F on the Se site in Cu₂S₃SeSnZn (P1) (at the chemical potential limit most favorable to the defect) was studied in ML-r2SCAN with HSE06 band edges (remark: further charges may be stable), where its formation energy ΔEf with the Fermi level at the center of the bandgap equals 1.2 eV.
Within ML-r2SCAN, NbZnBi (P4/nmm) is found to have an ωp of 4.3 eV.
Within ML-HSE06, Al₄Ba₃O₁₆Sr₃Zr₂ (P1) is found to have an ion-clamped dielectric constant of 3.5.
O₄PbU (Pbcm) was studied in ML-r2SCAN, where its ion-clamped dielectric constant equals 5.4.
BaSn(SeO4)3 (R3c) was studied in ML-r2SCAN, where its ion-clamped dielectric constant equals 2.7.
The (001) surface of Ag₄Ga₆Sc₅ (Immm) was studied in ML-r2SCAN, where its E_vac − EF equals 3.6 eV.
Within ML-r2SCAN, a-Si-Al-La-O-N (cation ratio Si:Al:La = 56:28:16, N/(N+O) = 0.2) (remark: a learned potential made the glass) is found to have a formation energy of -2.7 eV atom⁻¹.
Within ML-r2SCAN+rVV10, Ni(001) on Bi2O3(010) (bismite structure) (remark: this method failed a lab check) is found to have an interface separation energy of 1.3 J/m^2.
the junction between PbHf₀.₂₅Zr₀.₇₅O₃ and SrHfO₃ on a (001) La₀.₅Y₀.₅Sc₀.₅Lu₀.₅O₃ substrate was studied in an ML model of a dielectric-dependent hybrid+SOC (remark: this method failed a lab check), where its conduction-band edge of SrHfO₃ above that of PbZr₀.₇₅Hf₀.₂₅O₃ equals 2.0 eV.
Within ML-r2SCAN, Au₃Ba on HfO₂, interfacial oxygen 7 nm⁻² (remark: a learned potential made the glass) is found to have an ideal work of separation with unrelaxed surfaces of 2.8 J/m^2.
Within ML-r2SCAN, Ba3TaN3Cl2 (P63cm) (at 300 K) is found to have a kL (no isotope scattering) of 1.6 W m-1 K-1.
The (210) surface of CuMg (Pm-3m) was studied in ML-RPBE, where its DFT-RPBE adsorption energy E_ads of O equals -1.0 eV.
Sn₂W₂Zn (P-3m1) was studied in ML-r2SCAN, quasi-harmonic to first order, where its r²SCAN orientation-averaged coefficient of linear thermal expansion at 300 K equals 10 10⁻⁶/K.
Within ML-r2SCAN+rVV10, a-ZrP (atomic ratio Zr:P = 20:80, ρ = 2.310 g/cm³) (remark: a learned potential made the glass) is found to have a formation energy of -0.4 eV atom⁻¹.
The (013) surface of AlCo₄Mn₂Si (Amm2) was studied in ML-RPBE, where its DFT-RPBE adsorption energy E_ads of N equals -0.7 eV.
Within ML-r2SCAN, the (150) surface of Cu₂RhSr₂ (Cmcm) is found to have an E_vac − EF of 2.7 eV.